crystal	symmetry	functional	remark	result
Ni$_{15}$Si	I4$_1$/amd, tetragonal	ML-r2SCAN	-	ħω_p (r²SCAN) 4.78 eV
junction between In$_{0.0625}$Al$_{0.9375}$As$_{0.25}$Sb$_{0.75}$ and AlAs$_{0.5625}$Sb$_{0.4375}$ grown on InP(110)	-	ML-HSE06 with spin–orbit coupling	this method failed a lab check	valence band step from AlAs$_{0.5625}$Sb$_{0.4375}$ to In$_{0.0625}$Al$_{0.9375}$As$_{0.25}$Sb$_{0.75}$ 0.42 eV
OsGa	Pmma, orthorhombic	ML-r2SCAN	-	estimated energy gap 0.00 eV
Sb$_2$SeF$_3$	Pn$\bar{3}$m, cubic	ML-r2SCAN+rVV10, from the Fermi surface	-	average plasma frequency ω$_p$ 3.80 eV